AgO20P4Y6 in P-1; ML-r2SCAN; hole mass 11 m_e
R-3m Bi2Te3(0001) on C2/m Ga2O3(100), fit 2; ML-r²SCAN+rVV10 with HSE06 band edges; valence offset (film less substrate) 2.5 eV